Machine-learning estimates, not calculations

## Ti(0001)/BaWO4(101)
ML-r²SCAN+rVV10 results
remark: this method failed a lab check: a work of adhesion's change between two substrates
work of separation: 1 J/m²

## orthorhombic NiB(111)/tetragonal AgAlS2(101) junction
ML-r²SCAN+rVV10 results
remark: this method failed a lab check: work of separation
work of separation: 1.13 J/m²